Calculated results with some random noise added

Crystal; Symmetry; System; Functional; Remark; Result
fluorite CaF2; -; La on Ca's site; approximate HSE06; the host may rearrange around La_Ca(-1); transition level below conduction band (0/-1) 1.34 eV
β-Si3N4; -; complex of the Ge_Si substitutional defect and the P_Si substitutional defect at nearest-neighbour separation; approximate HSE06; -; ε(+1/-1) measured down from the conduction band edge 1.46 eV
wurtzite GaN; P63mc; Mg_Ga-Mg_Ga complex; approximate HSE06; -; transition level below conduction band (-1/-2) 2.06 eV
3C-SiC; -; N_C-V_C pair; approximate HSE06; -; transition level below conduction band (+3/+2) 1.46 eV
rutile SnO2; -; Zn on the Sn site beside Zn substituting for Sn; approximate HSE06; "the host may rearrange around Zn_Sn–Zn_Sn(+2); the host may rearrange around Zn_Sn–Zn_Sn(0)"; distance of the +2/0 level below the conduction band 2.85 eV